Estimated by a model fitted to DFT

- monoclinic ZrO2 (P21/c), Ti on Zr's site next to W on Zr's site: ML-estimated HSE (remark: shallow levels aren't counted) (1+/0) defect level below the bottom of the conduction band 1.73 eV
- HfO2 (Pca21), As on Hf's site next to Ti on Hf's site: ML-estimated HSE (remark: shallow levels aren't counted) (1-/2-) defect level below the bottom of the conduction band 2.19 eV
- HfZrO4 (Pc), In on Hf's site next to P on Hf's site, an ordered alloy: ML-estimated HSE (remark: shallow levels aren't counted) (0/2-) defect level below the bottom of the conduction band 1.17 eV
- alpha-Al2O3, Ti–Sn defect pair (TiAl–SnAl): estimated HSE (remark: shallow levels aren't counted) (2+/1+) defect level below the bottom of the conduction band 4.53 eV